Surrogate-model predictions

formula & space group & system & theory & remark & result \\
\hline
bixbyite In2O3 & - & Na substituting for In beside Ba on the In site & surrogate HSE06 & shallow levels aren't counted & ε(+1/0) above the valence band maximum 0.75 eV \\
theta-Al2O3 & C2/m & nearest-neighbour pair of a vacancy on the Al sublattice and a single Al vacancy & ML-HSE06 & - & binding energy (positive if they attract) (v_Al(+1) + v_Al(+1) → v_Al–v_Al(+2)) 0.38 eV \\
tetragonal rutile SnO2 & - & In_Sn-Mg_Sn pair & surrogate HSE06 & shallow levels aren't counted & transition level above valence band (0/-1) 1.02 eV \\
InP & - & Re_i, q = +2, zinc-blende & ML-estimated HSE06 & - & migration energy 1.25 eV \\